compound; space group; functional; result
SrCoBi; P63/mmc; ML-r²SCAN+rVV10; phonon free energy F_ph(50 K) 19.2 meV atom⁻¹
Na2LiCrCl6; P-3m1; ML-r²SCAN+U+rVV10; energy difference from the first conduction band to the next with the same spin 0.02 eV